According to ML-HSE06+SOC, the junction between AlSbP (P fraction 0.625) and AlP, pseudomorphic on GaAs(001) (remark: this method failed a lab check) has a band offset CBM(AlP) − CBM(AlSb$_{0.375}$P$_{0.625}$) of -0.3 eV.

At the ML-HSE06+SOC level, InP0.625Sb0.375/In0.5Al0.4375Ga0.0625As0.875Sb0.125 on GaAs(001) (remark: this method failed a lab check) shows a band offset CBM(In$_{0.5}$Al$_{0.4375}$Ga$_{0.0625}$As$_{0.875}$Sb$_{0.125}$) − CBM(InP$_{0.625}$Sb$_{0.375}$) of 0.3 eV.

At the ML-HSE06+SOC level, the junction between InAlAs (In fraction 0.1875) and InAlAs (In fraction 0.25), pseudomorphic on InP(001) (remark: this method failed a lab check) shows a band offset CBM(In$_{0.25}$Al$_{0.75}$As) − CBM(In$_{0.1875}$Al$_{0.8125}$As) of 0.0 eV.

According to ML-HSE06+SOC, the junction between InGaAs (In fraction 0.8125) and AlGaSb (Al fraction 0.4375), pseudomorphic on InP(001) (remark: this method failed a lab check) has a band offset CBM(Al$_{0.4375}$Ga$_{0.5625}$Sb) − CBM(In$_{0.8125}$Ga$_{0.1875}$As) of 1.0 eV.

According to ML-HSE06+SOC, the junction between Zn$_{0.5625}$Cd$_{0.4375}$S$_{0.3125}$Se$_{0.6875}$ and GaAs, pseudomorphic on GaAs(001) (remark: this method failed a lab check) has a band offset CBM(GaAs) − CBM(Zn$_{0.5625}$Cd$_{0.4375}$S$_{0.3125}$Se$_{0.6875}$) of 0.3 eV.

At the ML-HSE06+SOC level, the junction between Al$_{0.0625}$Ga$_{0.9375}$P$_{0.1875}$Sb$_{0.8125}$ and Hg$_{0.0625}$Cd$_{0.5625}$Mg$_{0.375}$Se, pseudomorphic on GaSb(001) (remark: this method failed a lab check) shows a band offset CBM(Hg$_{0.0625}$Cd$_{0.5625}$Mg$_{0.375}$Se) − CBM(Al$_{0.0625}$Ga$_{0.9375}$P$_{0.1875}$Sb$_{0.8125}$) of -0.3 eV.

According to ML-HSE06+SOC, the junction between SiGe (Ge fraction 0.4375) and SiGe (Ge fraction 0.5), pseudomorphic on Ge(001) (remark: this method failed a lab check) has a band offset CBM(Si$_{0.5}$Ge$_{0.5}$) − CBM(Si$_{0.5625}$Ge$_{0.4375}$) of 0.1 eV.

According to ML-HSE06+SOC, the junction between InAsP (P fraction 0.6875) and InGaP (In fraction 0.75), pseudomorphic on GaAs(001) (remark: this method failed a lab check) has a band offset CBM(In$_{0.75}$Ga$_{0.25}$P) − CBM(InAs$_{0.3125}$P$_{0.6875}$) of 0.2 eV.

According to ML-HSE06+SOC, the junction between In$_{0.3125}$Ga$_{0.6875}$As$_{0.4375}$P$_{0.125}$Sb$_{0.4375}$ and GaPSb (Sb fraction 0.9375), pseudomorphic on InP(001) (remark: this method failed a lab check) has a band offset CBM(GaP$_{0.0625}$Sb$_{0.9375}$) − CBM(In$_{0.3125}$Ga$_{0.6875}$As$_{0.4375}$P$_{0.125}$Sb$_{0.4375}$) of 0.5 eV.

According to ML-HSE06+SOC, the junction between Zn$_{0.125}$Mg$_{0.875}$S$_{0.75}$Te$_{0.25}$ and In$_{0.1875}$Al$_{0.5625}$Ga$_{0.25}$As, pseudomorphic on GaAs(001) (remark: this method failed a lab check) has a band offset CBM(In$_{0.1875}$Al$_{0.5625}$Ga$_{0.25}$As) − CBM(Zn$_{0.125}$Mg$_{0.875}$S$_{0.75}$Te$_{0.25}$) of -0.1 eV.

According to ML-HSE06+SOC, the junction between In$_{0.6875}$Al$_{0.0625}$Ga$_{0.25}$As$_{0.625}$P$_{0.375}$ and In$_{0.5625}$Al$_{0.0625}$Ga$_{0.375}$As, pseudomorphic on InP(001) (remark: this method failed a lab check) has a band offset CBM(In$_{0.5625}$Al$_{0.0625}$Ga$_{0.375}$As) − CBM(In$_{0.6875}$Al$_{0.0625}$Ga$_{0.25}$As$_{0.625}$P$_{0.375}$) of -0.1 eV.

According to ML-HSE06+SOC, the junction between InGaAs (In fraction 0.6875) and Al$_{0.5625}$Ga$_{0.4375}$As$_{0.5}$Sb$_{0.5}$, pseudomorphic on InP(001) (remark: this method failed a lab check) has a band offset CBM(Al$_{0.5625}$Ga$_{0.4375}$As$_{0.5}$Sb$_{0.5}$) − CBM(In$_{0.6875}$Ga$_{0.3125}$As) of 1.1 eV.